Crystal, Space group, System, Functional, Remark, Result
Fd-3m Bi2Ru2O7(111) on P4/nmm SnO(001), -, -, ML-r2SCAN+rVV10 with HSE06 band edges, this method failed a lab check, electron barrier -0.3 eV
Cl6 H12 N2 O6 P2 Si2 U2, P-1, -, ML-HSE06, -, electronic permittivity 2.9
Ca4 Pd3 Sb3 Zn1, Pnma, -, ML-r2SCAN, -, resistivity at 300 K 46 μΩ cm
Al6 Ca1 Ge3 Mg2 N12, Cm, temperature: 300, ML-r2SCAN+rVV10, -, mean lattice thermal conductivity with one isotope of each element at 300 K by the Boltzmann equation in r2SCAN 44 W/(m K)